Estimated by a model fitted to DFT

- orthorhombic Ir2Si(001) on face-centered cubic platinum(100): ML-predicted r²SCAN+rVV10 separation work 4.11 J m-2
- Mn5Si3-type Y5Si3(0001) on cubic Laves phase MgCu2(111): ML-predicted r²SCAN+rVV10 separation work 2.98 J m-2
- tetragonal NbRu(101) on trigonal silver subfluoride (10-10): ML-predicted r²SCAN+rVV10 separation work 2.88 J m-2
- Fm-3m HoS(100) on Pnma MoO3(100): ML-predicted r²SCAN+rVV10 (remark: this method failed a lab check: work of separation) separation work 1.84 J m-2
- tetragonal Nb5Te4(110) on polar orthorhombic zirconia(100): ML-predicted r²SCAN+rVV10 (remark: this method failed a lab check: work of separation) separation work 1.07 J m-2
- B2 TmTl(100) on monoclinic niobium ditelluride (10-1): ML-predicted r²SCAN+rVV10 separation work 1.99 J m-2
- R-3 MgTiO3(0001) on P4bm Ba2TiSi2O8(100): ML-predicted r²SCAN+rVV10 separation work 1.15 J m-2
- P4/mmm MnPd(110) on P63mc CdS(10-10): ML-predicted r²SCAN+rVV10 (remark: this method failed a lab check: work of separation) separation work 1.28 J m-2
- hexagonal titanium(0001) on tetragonal molybdenum disilicide (110): ML-predicted r²SCAN+rVV10 separation work 4.72 J m-2
- Cmcm YGe3(010) on C2/c NdB3O6(10-1): ML-predicted r²SCAN+rVV10 (remark: this method failed a lab check: work of separation) separation work 1.19 J m-2
- cubic tantalum carbide (100) on cubic LuMg(110): ML-predicted r²SCAN+rVV10 separation work 2.72 J m-2
- cubic Co2MnGa(110) on cubic scandium arsenide (100): ML-predicted r²SCAN+rVV10 separation work 2.3 J m-2